{"compound": "Cu2CdGeS4", "space_group": "Pmn21, #31", "system": "Ho substitutional on Cu, in the growth environment that most promotes this defect", "method": "ML-r2SCAN with HSE06 band edges", "remark": "further charges may be stable", "formation energy with Fermi level in mid gap [eV]": 2.6}
{"compound": "CuSc3O5", "space_group": "Pmn21", "method": "ML-r2SCAN", "shear modulus [GPa]": 55}
{"compound": "Ga0.4375In0.5625As/In0.3125Al0.6875As0.5Sb0.5 heterojunction, pseudomorphic on InAs(001)", "method": "ML-HSE06 + spin-orbit coupling", "remark": "this method failed a lab check", "hole barrier from the first layer into the second [eV]": 0.1}
{"compound": "Si0.6Sc0.4Ox glass", "method": "an ML model of a learned potential", "density [g/cm³]": 2.8}
{"compound": "Sr3In2(AsO4)4", "space_group": "P21/c, #14", "system": "neutral missing O atom, μ_O at the O-rich limit", "method": "ML-HSE06", "formation energy [eV]": 2.3}
{"compound": "SrLuIO6", "space_group": "P-31c, #163", "method": "ML-r2SCAN", "hole mass [m_e]": 7}
{"compound": "LaPSe", "space_group": "Pnma, #62", "method": "ML-r2SCAN+rVV10", "mean lattice thermal conductivity with one isotope of each element at 300 K by the Boltzmann equation in r2SCAN [W/(m K)]": 5}
{"compound": "WS2(0001) with a RhSi(110) overlayer", "method": "ML-r2SCAN+rVV10 with HSE06 band edges", "remark": "this method failed a lab check", "electron barrier [eV]": 0.7}
{"compound": "Y3Zn6Cu12Pt14Rh6", "space_group": "P-3m1, #164", "method": "ML-r2SCAN", "formation energy [eV per atom]": -0.4}
{"compound": "GaBO3(10-11)/SrGd2O4(100), fit 2", "method": "ML-r2SCAN+rVV10 with HSE06 band edges", "remark": "4f levels left out", "valence offset (film less substrate) [eV]": -2.2}
{"compound": "β-Ga1.75In0.25O3/β-AlGa0.75In0.25O3 heterojunction, pseudomorphic on β-Ga2O3(−201)", "method": "an ML model of a dielectric-dependent hybrid + spin-orbit coupling", "remark": "this method failed a lab check", "electron barrier from the first layer into the second [eV]": 0.7}
{"compound": "ordered Cd0.5Zn0.5O", "space_group": "Pmn21, #31", "system": "Zn vacancy migration, ion charge: 1, path: the easiest", "method": "ML-HSE06 on a learned potential's paths", "migration barrier [eV]": 1.2}